Machine-learning estimates, not calculations

surrogate r²SCAN+rVV10 predicts that IrGe(101)/ZrAl₃(101) has a work of separation per unit area of 3.38 J/m^2.
surrogate r²SCAN+rVV10 gives F-43m SiC(100) on I4/mmm Sr4P2O(001) a work of separation per unit area of 2.05 J/m^2.
surrogate r²SCAN+rVV10 gives Al₂TiO₅(011)/Ge(111) a work of separation per unit area of 0.48 J/m^2.
surrogate r²SCAN+rVV10 gives TiSi(110)/TaP(001) a work of separation per unit area of 3.79 J/m^2.
surrogate r²SCAN+rVV10 gives InAs(110)/BaZrO₃(100) a work of separation per unit area of 0.68 J/m^2.
surrogate r²SCAN+rVV10 predicts that Pt(001) on LaGaO3(010) (orthorhombic perovskite structure) (remark: this method failed a lab check: a work of adhesion's change between two substrates) has an interface separation energy of 2.19 J/m^2.
surrogate r²SCAN+rVV10 predicts that PdGa(100)/Na(100) has a work of separation per unit area of 1.29 J/m^2.
surrogate r²SCAN+rVV10 gives CaWO₄(101)/Ba₃Nb₂O₈(011̄2) a work of separation per unit area of 1.08 J/m^2.
surrogate r²SCAN+rVV10 gives BaCu₂S₂(101)/TlBiTe₂(0001) a work of separation per unit area of 0.5 J/m^2.
surrogate r²SCAN+rVV10 predicts that Tb(0001)/Ta(111) has a work of separation per unit area of 3.56 J/m^2.
surrogate r²SCAN+rVV10 gives W₂B(211)/K₂MgH₄(001) (remark: this method failed a lab check: work of separation) a work of separation per unit area of 1.06 J/m^2.
surrogate r²SCAN+rVV10 gives Ru₂Si(010)/CaCN₂(011̄2) (remark: this method failed a lab check: work of separation) a work of separation per unit area of 1.03 J/m^2.